formula & theory & remark & dielectric constant κ (static) \\
\hline
TiO2–BaO glass (53 mol% TiO2, 47 mol% BaO) & ML-r²SCAN & a learned potential made the glass & 16.3 \\